Estimates, from a fitted model

# ML-estimated bulk modulus [GPa]; ML-estimated ΔH_f [eV atom⁻¹]; ML-estimated Debye temperature [K]; ML-estimated rigidity modulus [GPa]; ML-estimated melting point [K]
HfMgTiC | 112, -0.55, 394, 70, 1922
RuS1.91Se0.05 | 189, -0.70, 539, 130, 1870
Sn(HO)2 [C2/m] | 14.9, -1.10, 236, 11, 567
cesium tribromide | 7.3, -1.11, 98.6, 3.8, 516
Tb2B5 | 149, -0.64, 585, 110, 2633
BaTiHgSe4 | 28.2, -1.25, 167, 15, 1157
CrTe0.7S0.3Br | 21.9, -0.76, 204, 17, 1050
CoAlCu2 | 154, -0.21, 449, 75, 1326